Machine-learning estimates, not calculations

ML-estimated r2SCAN+rVV10 predicts that FeNi3(100) [Pm-3m] deposited on Ti3B4(001) [Immm] has a work of separation of 4.3 J/m².
ML-estimated r2SCAN+rVV10 predicts that Pnma LaScO3(100) on P-4m2 InGaP2(112) [zincblende (110)] has a work of separation of 1.4 J/m².
ML-estimated r2SCAN+rVV10 gives P213 CoSi(111) on Fd-3m Ti2C(111) a work of separation of 5.2 J/m².
ML-estimated r2SCAN+rVV10 predicts that TaNi2(001) [I4/mmm] deposited on Mo3B2(100) [P4/mbm] has a work of separation of 5.4 J/m².
ML-estimated r2SCAN+rVV10 predicts that a Ni(111)/BaWO4(001) stack (remark: this method failed a lab check: a work of adhesion's change between two substrates) has a work of separation of 0.7 J/m².
ML-estimated r2SCAN+rVV10 predicts that CaNb2O4(010) [Pbcm] deposited on BiNbO4(100) [Pnna] has a work of separation of 1.7 J/m².
ML-estimated r2SCAN+rVV10 predicts that Ca(100) [Fm-3m] deposited on PtSn(10-10) [P6_3/mmc] has a work of separation of 2 J/m².
ML-estimated r2SCAN+rVV10 predicts that Tm(10-11) [P6_3/mmc] deposited on MgPd(110) [Pm-3m] has a work of separation of 2.6 J/m².